Estimates for ideal, clean interfaces

ML-estimated r2SCAN+rVV10 predicts that I4/mmm In (101)/I4/mcm TlInTe₂ (100) (remark: this method failed a lab check: work of separation) has an interfacial work of separation of 0.4 J/m^2. ML-estimated r2SCAN+rVV10 predicts that P6₃/mmc Co (10-11)/Pm-3m HoMg (110) has an interfacial work of separation of 3.29 J/m^2. ML-estimated r2SCAN+rVV10 gives Fd-3m Fe3O4(100) on Pnma TiB(001) an interfacial work of separation of 3.96 J/m^2. ML-estimated r2SCAN+rVV10 gives Rh(111) on Sr-ended SrZrO3(101) (orthorhombic perovskite structure) (remark: this method failed a lab check: a work of adhesion's change between two substrates) an interfacial work of separation of 1.16 J/m^2. ML-estimated r2SCAN+rVV10 gives P6₃/mmc Sr (0001)/Fm-3m Cs₂SnCl₆ (111) (remark: this method failed a lab check: work of separation) an interfacial work of separation of 2.2 J/m^2. ML-estimated r2SCAN+rVV10 gives I4/mmm MoSi2(110) on Cmc21 ZrGeTe4(010) (remark: this method failed a lab check: work of separation) an interfacial work of separation of 0.8 J/m^2. ML-estimated r2SCAN+rVV10 predicts that Fm-3m Pt (110)/Cmcm ZrGe₂ (021) has an interfacial work of separation of 4.11 J/m^2. ML-estimated r2SCAN+rVV10 gives I4/mmm TiAl3(001) on Pm-3m Ti3AlN(100) an interfacial work of separation of 3.18 J/m^2. ML-estimated r2SCAN+rVV10 predicts that Pm-3n Nb3Pt(100) on R-3m Bi4Se3(0001) has an interfacial work of separation of 2.72 J/m^2. ML-estimated r2SCAN+rVV10 gives Fm-3m ZrB₁₂ (110)/Pm-3n Nb₃Pt (110) an interfacial work of separation of 5.71 J/m^2. ML-estimated r2SCAN+rVV10 predicts that Fm-3m CoSi2(110) on P63/mmc Nb2AlC(0001) has an interfacial work of separation of 4.86 J/m^2. ML-estimated r2SCAN+rVV10 gives Cmmm Nb₅B₆ (010)/Pm-3m FeNi₃ (100) an interfacial work of separation of 4.86 J/m^2.